About these data: all values are estimated by a machine-learned model of the named method and are neither calculated nor measured. Some random noise has been added.

Next is Zr(0001) on Ti-ended TiB2(0001) (aluminium diboride structure) with an amount of C equivalent to 0.58 ML between them (remark: not checked against measurements), where ML-predicted r2SCAN puts the relaxed work of adhesion at 4.7 J/m2.
Within ML-predicted r2SCAN, the relaxed work of separation (impurity left on the energetically preferred surface) for the Ru(0001)/IrSi(011) (MnP structure) interface with an amount of N equivalent to 0.46 ML (remark: not checked against measurements) comes to 1.61 J/m2.
Within ML-predicted r2SCAN+rVV10, the work of separation (relaxed, with the impurity staying on whichever surface gives the lower energy) for the Ag(111)-on-orthorhombic perovskite-type LaInO3(010) interface carrying a sheet density of 4.9e14 N atoms per cm² (remark: this method failed a lab check: a work of adhesion's change between two substrates) comes to 1.1 J/m2.
The ML-predicted r2SCAN relaxed work of separation (cost per unit area of detaching the film, with the impurity on the more favourable face) for a layer of Sn(100) on a substrate of rock salt-type HfN(001) with S at 0.83 monolayer coverage sandwiched between them (remark: not checked against measurements) is about 0.7 J/m2.
For reference, the ML-predicted r2SCAN work of separation for an interface holding an amount of Zr equivalent to 3/4 ML between CuAu(101) and cuprite-type Cu2O(111) (remark: not checked against measurements) is about 2.7 J/m².
We report the ML-predicted r2SCAN work of adhesion (energy per area to part the interface into relaxed surfaces, leaving the impurity where the energy is lower) for a layer of Bi(0001) on a substrate of TiSi2(010) (C49 structure) with N at a dose of 1.2e15 cm^-2 sandwiched between them (remark: not checked against measurements) as 0.02 J/m².
